Estimates, from a fitted model

Columns: ML-estimated thermal conductivity [W/(m K)]; ML-estimated volume per atom [Å^3]; ML-estimated bulk modulus [gigapascals]; ML-estimated formation energy [eV/atom]; ML-estimated Debye temperature Θ_D [K]
KIn(SnSe3)2 0.84 30 20.4 -0.66 160
MnFS3 2.08 19.3 31.6 -0.96 270
P21/c NbN2 30.2 9.7 333 -0.75 730
AgCr1.44Sn0.56S4 1.04 19.3 74 -0.67 260
Mg8Sn3Si 3.84 25 44.9 -0.26 390
NbF2 4.64 13.3 99 -2.57 330
orthorhombic CrF6 (chromium(VI) fluoride) (Pnma) 1.52 13.5 11.4 -2.03 230
triclinic B11Sc2GaI11 (P-1) 1.86 26 21.1 -0.49 190
Te3As2Se3F12 0.84 19.3 18.0 -1.61 180
Li8SnMo3O15 1.89 11.5 60 -2.23 450
ErSiAgSe4 0.76 24 47.2 -1.03 200
Ga2Fe 3.23 13.7 125 -0.16 400
Ba2MgCd2Te5 0.55 34 33.5 -1.21 170
Sr0.8Ca0.2CO3 1.12 12.7 64 -2.53 420
orthorhombic PdCl4 (palladium(IV) chloride) (Cmmm) 3.44 24 16.1 -0.40 170
CsO4GeY 2.16 17.3 72 -2.78 330
Li3RhF6 2.20 10.3 54 -2.64 440
KSiBS4 2.09 22 22.9 -0.98 280
Er2Lu2O21Si6Y2 4.06 12.8 160 -3.56 500
H6Zn8O11 6.0 11.0 64 -1.49 370
PPdY 3.08 18.0 119 -1.37 320
Eu2Hf2O7 2.76 13.3 180 -3.71 440
Mo7.2Cr0.8O23 3.19 14.1 45.3 -1.95 370
Cs0.9Rb0.1AuF6 0.97 17.5 14.3 -1.61 140